Formula  Symmetry  System  Method  Remark  Donor level (0/1+) above Ev [eV]
Sn2CdMgAs4  I-4  Co substitutional on Sn (Co_Sn)  ML-r²SCAN+rVV10 with HSE06 band edges  further charges may be stable  0.2
CdAlON  Pca21  Al vacancy  ML-r²SCAN with HSE06 band edges  further charges may be stable  1.9